Rough figures, taken from calculations and perturbed at random

| Compound | Space group | Case | Theory | Remark | Result |
|---|---|---|---|---|---|
| wurtzite OZn | P6$_{3}$mc | Cu–vacancy defect pair ($\mathrm{Cu_{Zn}}$–$\mathrm{V_{Zn}}$) | approximate HSE06 | - | binding energy of the complex for neutral defects (isolated defects minus complex) 0.23 eV |
| antiferrodistortive O$_{3}$SrTi | - | Fe–vacancy defect pair ($\mathrm{Fe_{Ti}}$–$\mathrm{V_{O}}$) | approximate HSE06 | sensitive to the host's soft mode; the perfect host can distort, which the reference lacks | binding energy of the complex for $\mathrm{Fe_{Ti}}^{×}$ + $\mathrm{V_{O}}^{••}$ → ($\mathrm{Fe_{Ti}}$-$\mathrm{V_{O}}$)$^{••}$ (isolated defects minus complex) 0.4 eV |
| molybdenite (MoS$_{2}$) | P6$_{3}$/mmc | P–W defect pair ($\mathrm{P_{S}}$–$\mathrm{W_{Mo}}$) | approximate HSE06 | - | binding energy of the complex for neutral defects (isolated defects minus complex) -0.33 eV |
| h-BN | P6$_{3}$/mmc | Be–Mg defect pair ($\mathrm{Be_{B}}$–$\mathrm{Mg_{B}}$) | approximate HSE06 | Be_B–Mg_B(+2) can rearrange into a lower defect | binding energy of the complex for $\mathrm{Be_{B}}^{×}$ + $\mathrm{Mg_{B}}^{•}$ + h⁺ → ($\mathrm{Be_{B}}$-$\mathrm{Mg_{B}}$)$^{••}$ (isolated defects minus complex) 1.23 eV |
| wurtzite AlN | - | Mg–vacancy defect pair ($\mathrm{Mg_{Al}}$–$\mathrm{V_{Al}}$) | approximate HSE06 | Mg_Al–v_Al can rearrange into a lower defect; v_Al can rearrange into a lower defect | binding energy of the complex for $\mathrm{Mg_{Al}}$′ + $\mathrm{V_{Al}}^{•}$ → ($\mathrm{Mg_{Al}}$-$\mathrm{V_{Al}}$)$^{×}$ (isolated defects minus complex) 0.22 eV |
| c-In$_{2}$O$_{3}$ | - | indium–oxygen divacancy ($\mathrm{V_{In}}$–$\mathrm{V_{O}}$) | approximate HSE06 | - | binding energy of the complex for neutral defects (isolated defects minus complex) 3.24 eV |
| cubic CdTe | - | Na–P defect pair ($\mathrm{Na_{Cd}}$–$\mathrm{P_{Te}}$) | approximate HSE06 | - | binding energy of the complex for $\mathrm{Na_{Cd}}$′ + $\mathrm{P_{Te}}$′ + h⁺ → ($\mathrm{Na_{Cd}}$-$\mathrm{P_{Te}}$)′ (isolated defects minus complex) 0.29 eV |
| m-HfO$_{2}$ | - | Sr–W defect pair ($\mathrm{Sr_{Hf}}$–$\mathrm{W_{Hf}}$) | approximate HSE06 | the host may rearrange around Sr_Hf–W_Hf(+2); the host may rearrange around Sr_Hf(+2) | binding energy of the complex for Fermi level at the host's own trapped hole's level (isolated defects minus complex) -0.21 eV |
| baddeleyite (O$_{2}$Zr) | - | Al–N defect pair ($\mathrm{Al_{Zr}}$–$\mathrm{N_{O}}$) | approximate HSE06 | Al_Zr–N_O(+4) has rearranged away from the named sites | binding energy of the complex for $\mathrm{Al_{Zr}}^{×}$ + $\mathrm{N_{O}}^{••••}$ → ($\mathrm{Al_{Zr}}$-$\mathrm{N_{O}}$)$^{••••}$ (isolated defects minus complex) 3.2 eV |
| A-type La$_{2}$O$_{3}$ | - | N–H defect pair ($\mathrm{N_{O}}$–$\mathrm{H_{i}}$) | approximate HSE06 | - | binding energy of the complex for Fermi energy at mid-gap (isolated defects minus complex) 1.57 eV |
| zinc-blende AsGa | - | Se–vacancy defect pair ($\mathrm{Se_{As}}$–$\mathrm{V_{As}}$) | approximate HSE06 | the host may rearrange around Se_As–v_As(0); Se_As–v_As can rearrange into a lower defect; v_As can rearrange into a lower defect | binding energy of the complex for $\mathrm{Se_{As}}^{•}$ + $\mathrm{V_{As}}$′ → ($\mathrm{Se_{As}}$-$\mathrm{V_{As}}$)$^{×}$ (isolated defects minus complex) 1.16 eV |
| c-Si | - | N–Zn defect pair ($\mathrm{N_{Si}}$–$\mathrm{Zn_{Si}}$) | approximate HSE06 | - | binding energy of the complex for Fermi energy at mid-gap (isolated defects minus complex) 1.9 eV |